Estimates, from a fitted model

# ML-estimated highest zone-center phonon frequency [THz]
K4Eu3Fe6HgP8 is 11.7
rubidium aluminum hydride RbAlH4 is 55.3
Ga3FeB4O12 is 40.1
intermetallic RbIr2Pt is 7.33
OTe2I is 16.3
scandium selenide Sc9Se2 is 8.31
AlV3.3Sb0.7S8 is 14.5
rubidium tetrabromopalladate is 7.21
yttrium iron borate is 39.0
mercury cadmium telluride Hg0.97Cd0.03Te is 4.11
cobalt titanium nitride CoTiN2 is 21.0
erbium gallium germanide ErGaGe is 7.22
lithium barium oxide LiBaO2 is 19.9
Sc2TeSe2 is 7.93
trichloramine is 29.8
calcium beryllium tungsten oxide Ca2BeWO6 is 27.9
vanadium tin oxide V2SnO6 is 23.7
aluminum chromium phosphide AlCrP2 is 13.1
La4N2Te2S is 15.3
cesium gold nitride CsAuN2 is 44.9
SrSc2O4 (Pnma) is 20.1
LiK2Sc0.98Cr0.02F6 is 15.9
cesium magnesium bromide is 8.57
Si7Al is 15.3
Sr4W2Mg3SiO15 is 27.7
LuSbO4 is 23.4
chromium rhodium oxide CrRhO2 is 20.9
thallium platinum iodide Tl2PtI4 is 5.13
ZnCl2O6 is 33.0
SiRuS4 is 16.8
niobium indium oxide Nb2InO is 14.2
indium gallium arsenide In0.49Ga0.51As is 7.63